At the ML-DFT-r2SCAN level, NiTiSiO5 (P1) shows a predicted direct band gap of 2.2 eV. According to ML-DFT-HSE06, LiRa2BrO6 (Fm-3m) has a predicted direct band gap of 2.9 eV. At the ML-r2SCAN+U level, BaTi2O4 (C2) shows a predicted direct band gap of 1.2 eV. At the ML-DFT-r2SCAN level, Th3Mo4N12 (Amm2) shows a predicted direct band gap of 1.2 eV. According to ML-DFT-HSE06, C6H2O2Cl4 (P21/c) has a predicted direct band gap of 4.1 eV. According to ML-r2SCAN+rVV10, C20H22CuO4 (P-1) has a predicted direct band gap of 1.9 eV. At the ML-r2SCAN+rVV10 level, Cs2Rb3SnP3 (P21/c) shows a predicted direct band gap of 1.3 eV. According to ML-DFT-HSE06, AgBiCdF6 (P-6) has a predicted direct band gap of 5.0 eV. According to ML-r2SCAN+U, Mg2Fe2Co2CuAgO8 (P-1) has a predicted direct band gap of 1.2 eV. According to ML-DFT-r2SCAN, LuTlOS (Pcca) has a predicted direct band gap of 1.8 eV. At the ML-DFT-HSE06 level, Rb3Mg4InSi8O22F2 (P1) shows a predicted direct band gap of 6.1 eV. According to ML-DFT-HSE06, Be3Ga2B3P3O18 (P-62c) has a predicted direct band gap of 7.1 eV. According to ML-r2SCAN+rVV10, P6H6Br2S (P21/c) has a predicted direct band gap of 2.9 eV. According to ML-DFT-HSE06, CsKBeF4 (R-3) has a predicted direct band gap of 9.0 eV. According to ML-DFT-HSE06, TlBa2NbO6 (P2) has a predicted direct band gap of 3.7 eV. At the ML-DFT-HSE06 level, Lu4Ti3O12 (P-1) shows a predicted direct band gap of 4.7 eV. According to ML-DFT-r2SCAN, YFeGaSbO7 (Imma) has a predicted direct band gap of 1.8 eV. At the ML-GW (G0W0@r2SCAN) level, Tm3Zr2W4N13 (R3) (remark: 4f levels left out) shows a predicted direct band gap of 1.5 eV. At the ML-DFT-r2SCAN level, HfAl5Ga3O14 (P212121) shows a predicted direct band gap of 4.9 eV. According to ML-DFT-r2SCAN, V3Ga4PO16 (P-1) has a predicted direct band gap of 2.7 eV. At the ML-DFT-HSE06 level, Rb2CaCrF6 (C2/c) shows a predicted direct band gap of 4.0 eV. According to ML-DFT-HSE06, LiRaP (Pnma) has a predicted direct band gap of 1.4 eV. At the ML-r2SCAN+U level, BaDy2Co2TiO9 (Cmmm) (remark: 4f levels left out) shows a predicted direct band gap of 1.8 eV. At the ML-DFT-r2SCAN level, Au2ReCl6 (C2/c) shows a predicted direct band gap of 1.4 eV.